Output of a DFT surrogate for real and hypothetical materials (not calculations):

Q: What does ML-r2SCAN+rVV10 give for Ag(001) on Ca-ended CaZrO3(010) (orthorhombic perovskite structure) (remark: this method failed a lab check)?
A: The separation work is 0.80 J m⁻².

Task: estimate the ML-r2SCAN+rVV10 result for monolayer WSSe (S side down) on NbN(100).
Answer: unrelaxed work of separation W_sep 1.13 J m⁻²

Task: estimate the ML-RPBE result for the (103) surface of InNiAs2Au (P4/mmm).
Answer: Ead of N using RPBE 1.32 eV

Q: What does ML-r2SCAN with HSE06 band edges give for a Zn_i center in sodium zinc phosphate (NaZnPO4) (#14) (in the growth that favours it most) (remark: further charges may be stable)?
A: The formation energy with the Fermi level at midgap is 1.46 eV.